Output of a DFT surrogate

With ML-r²SCAN+rVV10, we obtain for fcc Ag(110) on top of hexagonal BaAgP(11-20) (remark: this method failed a lab check) an interfacial work of separation of 1.5 J m-2.

With ML-DFT (r2SCAN), we obtain for hexagonal Hf5CdSb3 (P6_3/mcm) a formation energy of -0.5 eV atom⁻¹.